Estimates, from a fitted model

Columns: ML-estimated band gap E_g [eV]; ML-estimated melting point [kelvin]
Lu<sub>0.34</sub>Pr<sub>0.66</sub>VO<sub>4</sub> is 3.37 1952
Li<sub>2.92</sub>C<sub>0.08</sub>N is 2.29 1080
Cs<sub>2</sub>SiAs<sub>1.4</sub>P<sub>0.6</sub> is 1.61 997
O<sub>12</sub>Sc<sub>2</sub>Te<sub>3</sub> is 3.49 1510
Na3Hg2SbAs2Se10 is 1.80 680
KGeScSe3 is 1.50 1153
AsKS<sub>2</sub> is 2.23 690
AgBi<sub>2</sub>ITe<sub>3</sub> is 0.42 844
CsBaF3 is 9.84 1282
InP<sub>0.9</sub>Sb<sub>0.1</sub> is 1.12 1186
BiOBr<sub>0.71</sub>I<sub>0.29</sub> is 1.99 911
Cs<sub>2</sub>AgBiBr<sub>0.7</sub>I<sub>5.3</sub> is 1.95 799
CsNb2PS10 is 1.86 998
CuGeIrS<sub>4</sub> is 1.13 1243
Cr2MoO8 is 1.54 812
Be<sub>6</sub>Fe<sub>9</sub>Gd<sub>2</sub>Na<sub>5</sub>O<sub>25</sub> is 2.12 1578
AlF<sub>13</sub>Hf<sub>2</sub>SiSr<sub>3</sub> is 3.01 1241
BrCdF is 4.72 963
LiN<sub>2</sub>Nb is 1.77 1721
BiI<sub>3</sub>O<sub>2</sub>Sn<sub>2</sub> is 1.55 755
CeClS is 2.29 1671
AgAlSc<sub>2</sub>Se<sub>3</sub>Te<sub>2</sub> is 1.29 1392
Bi<sub>4</sub>S<sub>11</sub>V<sub>2</sub> is 0.84 1083
CaHf<sub>3</sub>La<sub>2</sub>O<sub>10</sub> is 5.28 2448